Estimates for ideal, clean interfaces

Compound & Method & Remark & W_sep [J m-2] \\
\hline
I4/mmm Hf3Te2(001) deposited on C2/c Li3TaO4(001) & ML-predicted r2SCAN+rVV10 & this method failed a lab check: work of separation & 0.34 \\
Pm-3m MgAu(110) deposited on Fd-3m LaPt2(110) & ML-predicted r2SCAN+rVV10 & - & 2.17 \\
Pm-3m Pd3Sn(100) deposited on I-42m Cu2HgSiTe4(001) & ML-predicted r2SCAN+rVV10 & this method failed a lab check: work of separation & 1.76 \\
Fd-3m LaNi2(111) deposited on Fd-3m LiGa(111) & ML-predicted r2SCAN+rVV10 & - & 1.81 \\